triclinic C26H24N2Au6 in P-1 / ML-r²SCAN+rVV10 / E_form 0.07 eV atom⁻¹
Si-terminated Ti3SiC2(0001) (312 MAX structure)–Rh(111) interface / ML-r²SCAN+rVV10 (remark: this method failed a lab check) / interface separation energy 4.99 J/m²